Machine-learning estimates, not calculations

## monoclinic HfO2, magnesium at a hafnium site next to substitutional phosphorus on the hafnium sublattice
ML-predicted HSE06 results
binding energy of the neutral pair: 3.58 eV